Read every value below as a machine-learned estimate of what the stated method would give, not as a calculation or measurement. Some random noise has been added.

[ML-predicted r2SCAN] The dopant segregation energy (best interface site relative to the semiconductor interior, negative if the interface is preferred) for the Ca5Ge3/Si(110) interface with an interstitial Ti atom (remark: an idealized interface) is about -0.7 eV.
For a single Te atom replacing Si at the interface that Si(001) forms with BeAu (remark: an idealized interface), the ML-predicted r2SCAN segregation energy per atom (most stable interface position minus a position inside the semiconductor) is -1.74 eV.
If you need the segregation energy (negative when the best interface site is more stable than a site inside the semiconductor) for one Ti atom in an interstitial position at the junction of Ir2Si and Si(110) (remark: an idealized interface), ML-predicted r2SCAN gives about -2.7 eV.
The segregation energy (energy change on moving the dopant from inside the semiconductor to its most stable interface site) that ML-predicted r2SCAN assigns to RhSn on Si(111) with Sb at a site normally held by Si at the interface (remark: an idealized interface) is about -1.1 eV.
In this work, the segregation energy (best interface site versus semiconductor bulk, negative values favour pile-up) for Bi occupying one Si site at the Si(110) face beneath a layer of NiSi2 (fluorite type) (remark: an idealized interface) at the ML-predicted r2SCAN level is about -0.6 eV.
For a single Pt interstitial at the interface that SiGe(110) forms with IrSi (remark: an idealized interface), the segregation energy (best interface site versus semiconductor bulk, negative values favour pile-up) at the ML-predicted r2SCAN level of theory is -1.78 eV.
The value we adopt for the ML-predicted r2SCAN bulk-to-interface segregation energy of Zn on a host lattice site at the interface of Si(001) with an overlayer of Hf3Si2 (remark: an idealized interface) is -2.1 eV.
The ML-predicted r2SCAN functional places the segregation energy per dopant atom for an interface between CaGe2 and Si(111) containing an interstitial F atom (remark: an idealized interface) at -2.56 eV.
ML-predicted r2SCAN segregation energy per dopant atom for an extra B atom between lattice sites at the CoSi/SiGe(110) interface (remark: an idealized interface): -3.5 eV.
ML-predicted r2SCAN | Cr at an interstitial site at the interface that SiGe(001) forms with amorphous Hf0.9Si0.1O1.45N0.36 (remark: an idealized interface; a learned potential made the glass) | best-site segregation energy (interface minus semiconductor interior) | -2.61 eV
Going by ML-predicted r2SCAN, the dopant segregation energy (positive if the dopant prefers the semiconductor interior to every interface site) for an interface between amorphous Lu0.8Ti0.2O1.6 and Si(001) containing a single Al atom replacing Si (remark: an idealized interface; a learned potential made the glass) should be -1.2 eV.
For one N atom in an interstitial position at the junction of YGa6 and Si(001) (remark: an idealized interface), the dopant segregation energy (best interface site relative to the semiconductor interior, negative if the interface is preferred) expected from ML-predicted r2SCAN is about -2.7 eV.
For the solute segregation energy (energy with the dopant at its preferred interface site less that with it in the semiconductor) of a substitutional C atom at the boundary between Si(001) and a film of Nb3Ge (remark: an idealized interface), ML-predicted r2SCAN yields about -0.9 eV.
The ML-predicted r2SCAN prediction for the interfacial dopant segregation energy of a single Cl interstitial at an interface site in the VPd3/SiGe(001) stack (remark: an idealized interface) is -2.45 eV.
Evaluating the interfacial dopant segregation energy for an interstitial Pt atom at the interface that Si(001) forms with Rh2Ge (Co2Si type) (remark: an idealized interface) with ML-predicted r2SCAN gives -2.1 eV.
With the ML-predicted r2SCAN functional, the segregation energy (dopant energy at the best interface site minus that inside the semiconductor) for one vanadium atom in an interstitial position at the boundary between Si(001) and a film of amorphous Ga2O3 (remark: an idealized interface; a learned potential made the glass) works out to 0.16 eV.
For one Ti atom in an interstitial position at the junction of alpha-FeSi2 (tetragonal) and Si(001) (remark: an idealized interface), we find the ML-predicted r2SCAN dopant segregation energy (positive if the dopant prefers the semiconductor interior to every interface site) to be about -1.6 eV.
Using ML-predicted r2SCAN, we find that the dopant segregation energy (best interface site relative to the semiconductor interior, negative if the interface is preferred) for an interface between IrSi (MnP type) and SiGe(001) containing interstitial C (remark: an idealized interface) is -2.7 eV.
